# Values estimated by a neural network for known or invented materials

Nb1 O7 Sm3 (space group C222₁) / ML-DD-r2SCANH (remark: 4f levels left out) / predicted band gap: 5.2 eV
B2 Bi5 O12 (space group C2/m) / ML-HSE / predicted band gap: 0.0 eV